Estimates, from a fitted model

ML-estimated band gap [electron volts]:
CdBiSe2F = 1.00
Mo0.3W0.7Se2 = 1.59
F-43m AlGa7As8 = 1.57
Sr1.97Ca0.03NiWO6 = 3.18
ZnLu2SrO5 = 4.64
Ag2In2Si0.75Ge0.25Se6 = 1.69
Pbcn K4P2N3O9F7 = 3.98
Sm2S2.82O0.18 = 2.62
BiI0.2Br0.8 = 0.24
Ag0.8K0.2Ga3As2Se2 = 1.41
LiBiI4O12 = 3.55
Zn0.75Cd2.25P2 = 0.85
Sb2H7In3O = 1.68
MgYbAlTe4 = 1.29
Cu3PS0.29Se3.71 = 1.44
SrKCs3Sb3F21 = 6.47